Machine-learning estimates, not calculations

We ran ML-predicted HSE06 on the Ga-Ga pair (GaO–GaCu) in Cu$_2$O (Pn-3m) and found that its binding energy (positive if they attract) (Fermi level at the conduction band's bottom) is 0.64 eV.

We ran ML-estimated HSE06 on the W-As pair (WHf–AsO) in monoclinic HfO$_2$ (P2$_1$/c) and found that its binding energy (positive if they attract) (between neutral defects) is 2.29 eV.

When Ga on C's site next to P on C's site in C (Fd-3m) is calculated with ML-predicted HSE06, the binding energy (positive if they attract) (Fermi level at the conduction band's bottom) is -0.83 eV.

We ran ML-estimated HSE06 on Mo on Al's site next to Na on Al's site in zinc-blende AlAs (F-43m) and found that its binding energy (positive if they attract) (between neutral defects) is 1.75 eV.

When the Ti-Nb pair (TiZr–NbZr) in baddeleyite (ZrO$_2$) is calculated with ML-HSE06, the binding energy (positive if they attract) (Nb_Zr(-1) + Ti_Zr(-1) → Nb_Zr–Ti_Zr(-2)) is -0.16 eV.

When the Re-Ba pair (ReZr–BaHf) in ordered Hf$_{0.5}$Zr$_{0.5}$O$_2$ (Pc) (an ordered alloy) is calculated with estimated HSE06, the binding energy (positive if they attract) (Ba_Hf(-2) + Re_Zr(-1) → Ba_Hf–Re_Zr(-3)) is -0.01 eV.

When Nb on Si's site next to interstitial O in alpha-quartz SiO2 (P3221) is calculated with surrogate HSE06, the binding energy (positive if they attract) (Nb_Si(-1) + O_i(-2) → Nb_Si–O_i(-3)) is -0.32 eV.

When vanadium in an interstitial position next to a N vacancy defect in GaN is calculated with ML-predicted HSE06, the binding energy (positive if they attract) (between neutral defects) is 2.63 eV.

When the C-Si pair (C$_{\mathrm{i}}$–Si$_{\mathrm{Sb}}$) in GaSb is calculated with estimated HSE06, the binding energy (positive if they attract) (Si_Sb(-1) + C_i(0) → Si_Sb–C_i(-1)) is 0.71 eV.

We ran estimated HSE06 on Ta on W's site next to Zn on W's site in 2H-WSe2 (P63/mmc) and found that its binding energy (positive if they attract) (Ta_W(-1) + Zn_W(0) → Ta_W–Zn_W(-1)) is 0.23 eV.

When the Sn-Mg pair (SnC–MgSi) in 4H-SiC (P6$_3$mc) is calculated with ML-estimated HSE06, the binding energy (positive if they attract) (Mg_Si(0) + Sn_C(+1) → Mg_Si–Sn_C(+1)) is 2.36 eV.

When the Ga-As pair (GaAl–AsN) in AlN is calculated with ML-predicted HSE06, the binding energy (positive if they attract) (As_N(+3) + Ga_Al(0) → As_N–Ga_Al(+3)) is 0.4 eV.

When interstitial Cr next to interstitial vanadium (V, which isn't a vacancy) in diamond cubic Si (Fd-3m) is calculated with ML-predicted HSE06, the binding energy (positive if they attract) (Fermi level at mid-gap) is 0.62 eV.

We ran estimated HSE06 on the Na-Ge pair (NaSi–GeSi) in β-Si$_3$N$_4$ and found that its binding energy (positive if they attract) (Ge_Si(0) + Na_Si(-1) → Ge_Si–Na_Si(-1)) is 0.23 eV.

We ran estimated HSE06 on the Ti-Ge pair (TiSn–GeSn) in rutile SnO$_2$ (P4$_2$/mnm) and found that its binding energy (positive if they attract) (Ge_Sn(0) + Ti_Sn(+1) → Ge_Sn–Ti_Sn(+1)) is 0.22 eV.

We ran ML-estimated HSE06 on the C-As pair (C$_{\mathrm{i}}$–As$_{\mathrm{Si}}$) in HfSiO$_4$ (I4$_1$/amd) and found that its binding energy (positive if they attract) (As_Si(+1) + C_i(+2) → As_Si–C_i(+3)) is -0.23 eV.